1. orthorhombic ordered Ta0.125Nb0.875InTc2 (space group Ima2), (011) slab: ML-r2SCAN workfunction 4.3 eV
2. tetragonal Mo5SiPt2 (space group I4/mcm), (110) slab: ML-r2SCAN workfunction 4.6 eV